Output of a DFT surrogate for possibly hypothetical materials (not first-principles results)

Crystal; Space group; Case; Method; Remark; Result
BaTiO3/BaGeO3 heterostructure, strained to KTaO3 (001); -; -; an ML model of a dielectric-dependent hybrid with spin–orbit coupling; this method failed a lab check; hole barrier from the first layer into the second 0.09 eV
L12 Ni3Si (111) on trigonal MgI2 (0001); -; -; ML-r2SCAN+rVV10 with HSE06 band edges; this method failed a lab check; electron barrier 1.28 eV
a-(Al2O3)0.513(B2O3)0.168(SiO2)0.218(SrO)0.101; -; -; ML-r2SCAN with HSE06's shift; "a learned potential made the glass; this method failed a lab check"; estimated Tauc gap 6.18 eV
hexagonal Se4Te2W3; P-6m2, hexagonal; Se vacancy; ML-r2SCAN+rVV10 with HSE06 band edges; further charges may be stable; transition level above valence band (0/-1) 0.88 eV